Machine-learning estimates, not calculations

ML-predicted HSE06 gives a complex of Br in place of one C atom and a Cl_C substitution in 3C-SiC (space group F-43m) (remark: shallow levels aren't counted) a depth of the +4/+3 level below the CBM of 1.18 eV. ML-estimated HSE06 gives Br on O's site next to interstitial Li in monoclinic HfO2 (space group P21/c) (remark: shallow levels aren't counted) a 0/-2 thermodynamic level below the CBM of 0.14 eV. surrogate HSE06 predicts that an extra, interstitial lithium atom beside a fluorine interstitial in zinc-blende SiGe (an ordered alloy) (remark: shallow levels aren't counted) has a depth of the +2/0 level below the CBM of 1.04 eV. ML-predicted HSE06 predicts that a nearest-neighbor pair of substitutional Sn on the Ga sublattice and P substituting for Ga in β-Ga2O3 (remark: shallow levels aren't counted) has a distance of the +3/+1 level below the conduction band of 0.91 eV. ML-predicted HSE06 gives Nb on W's site next to Zn on W's site in 2H-WSe2 (remark: shallow levels aren't counted) a ε(-2/-3) measured down from the conduction band edge of 0.23 eV. ML-HSE06 predicts that a Ta_Ga substitution next to a vacant N site in wurtzite GaN (remark: shallow levels aren't counted) has a +2/+1 level below the conduction band minimum of 1.52 eV. ML-estimated HSE06 gives the 1NN complex of a single H interstitial with the K_i defect in β-Si3N4 (remark: shallow levels aren't counted) a ε(0/-2) measured down from the conduction band edge of 0.29 eV. estimated HSE06 predicts that the first-neighbour pair formed by one Na atom in an interstitial position and one C atom in place of a host N atom in wurtzite AlN (remark: shallow levels aren't counted) has a CBM-referenced depth of ε(+4/+2) of 5.6 eV. estimated HSE06 predicts that the Re-on-Zr substitution next to a vacant O site in HfZrO4 (space group Pc) (an ordered alloy) (remark: shallow levels aren't counted) has a charge transition level (+3/+2) below the conduction band minimum of 2.33 eV. estimated HSE06 predicts that Cu at an interstitial site next to the H_i defect in MgO (space group Fm-3m) (remark: shallow levels aren't counted) has a E_C − ε(0/-2) of 0.15 eV.